ML-r²SCAN predicts that the La-Y-Ag compound LaY₂Ag₃ in Cmmm has an inverse volume compressibility of 66 GPa. ML-r²SCAN predicts that Ba2V5Zn4Pd in Cmmm has an inverse volume compressibility of 56 GPa. ML-r²SCAN predicts that LiB(CN₂)₂ in Pbcn has an inverse volume compressibility of 51 GPa. ML-r²SCAN predicts that lanthanum platinum antimonide (La₄Pt₇Sb₆) in Im3̄m has an inverse volume compressibility of 113 GPa. ML-r²SCAN predicts that barium strontium iridium germanide (BaSrIr₂Ge₂) in P4mm has an inverse volume compressibility of 29 GPa. ML-r²SCAN predicts that barium silver gold fluoride (Ba₁₃Ag₂Au₆F₈) in C2/c has an inverse volume compressibility of 35 GPa. ML-r2SCAN+rVV10 gives CdB₂Te₄ in I4̄ an inverse volume compressibility of 45 GPa. ML-r²SCAN gives iron platinum antimonide (FePt₂Sb₂) in R3̄m an inverse volume compressibility of 120 GPa.